Surrogate-model predictions

[ML-estimated r²SCAN+rVV10] P21/m Nb2Se3(10-1) on a Fm-3m Ni(110) substrate: separation work = 1.94 J/m²
[ML-estimated r²SCAN+rVV10] I41/amd CaCrO4(101) on a R-3c GaF3(10-14) substrate: separation work = 0.97 J/m²